Estimated by a model fitted to DFT

When the CoPt(101)/lanthanum fluoride selenide (0001) interface is calculated with ML-predicted r2SCAN+rVV10 (remark: this method failed a lab check: work of separation), the ideal work of separation (W_sep) is 1.05 J m-2.
We ran ML-predicted r2SCAN+rVV10 on P-4m2 AlGaAs2(001) [zincblende (100)] on Fd-3m Si(110) and found that its ideal work of separation (W_sep) is 1.72 J m-2.
We ran ML-predicted r2SCAN+rVV10 on the trititanium aluminide (0001)/FeCo(110) interface and found that its ideal work of separation (W_sep) is 4.91 J m-2.
We ran ML-predicted r2SCAN+rVV10 on the scandium antimonide (100)/Cu2CdSiTe4(001) interface (remark: this method failed a lab check: work of separation) and found that its ideal work of separation (W_sep) is 1.08 J m-2.
When the Ta-terminated tungsten carbide-structured tantalum nitride (10−12)/yttrium(0001) interface is calculated with ML-predicted r2SCAN+rVV10 (remark: this method has passed no lab check, and failed one on pairs that react), the separation work is 2.81 J m-2.
We ran ML-predicted r2SCAN+rVV10 on the lanthanum phosphate (001)/niobium(110) interface (remark: this method failed a lab check: a work of adhesion's change between two substrates) and found that its separation work is 1.18 J m-2.
When the pentatungsten trisilicide (110)/platinum(110) interface is calculated with ML-predicted r2SCAN+rVV10, the ideal work of separation (W_sep) is 5.16 J m-2.
When the niobium arsenide (001)/YRh2(111) interface is calculated with ML-predicted r2SCAN+rVV10, the ideal work of separation (W_sep) is 3.31 J m-2.